Predictions of a model fitted to DFT for possibly hypothetical materials (not first-principles results):

When ZnNi<sub>3</sub>Ba<sub>3</sub> in Cm, monoclinic is calculated with ML-r2SCAN, the ħω_p is 2.13 eV.
We ran ML-HSE06 with spin–orbit coupling on the In<sub>0.75</sub>Al<sub>0.25</sub>Sb/Al<sub>0.4375</sub>Ga<sub>0.5625</sub>Sb heterojunction, (110) orientation, at the in-plane lattice constant of GaSb (remark: this method failed a lab check) and found that its electron barrier from the first layer into the second layer is 0.27 eV.
When shcherbinaite-type V<sub>2</sub>O<sub>5</sub>(001) covered by Cd(0001) is calculated with ML-r²SCAN+rVV10 with HSE06 band edges, the Φ<sub>Bn</sub> is 0.54 eV.
When a MnSc<sub>6</sub>C(10-11) slab in R-3, rhombohedral is calculated with ML-r2SCAN, the surface formation energy is 1.29 J/m^2.
We ran ML-r²SCAN+rVV10 on La<sub>13</sub>H<sub>32</sub>Br<sub>2</sub>N<sub>2</sub>O<sub>2</sub> in P1, triclinic and found that its estimated band gap is 0.00 eV.
When amorphous Si64Ba36 oxynitride with 12% N is calculated with ML-r²SCAN with HSE06's shift (remark: a learned potential made the glass; this method failed a lab check), the estimated Tauc optical gap is 5.37 eV.
When Na<sub>2</sub>TiTa<sub>2</sub>O<sub>8</sub> in P-3, trigonal is calculated with ML-HSE06, the estimated band gap is 5.27 eV.
We ran ML-r²SCAN+rVV10 on Ti-terminated 312 MAX-type Ti<sub>3</sub>SiC<sub>2</sub>(0001) covered by NiAl(110) (remark: this method failed a lab check) and found that its work of separation is 4.15 J/m^2.